Predictions of a model fitted to DFT for possibly hypothetical materials (not simulated directly).

ML-DFT-r2SCAN predicts that Ag1 Fe6 Sc12 in Im-3, #204 has a ρλ of 29 ×10⁻¹⁶ Ω m². ML-DFT-r2SCAN gives Cs6InBAs4 in P2/m a r2SCAN band gap without spin-orbit coupling of 1.3 eV.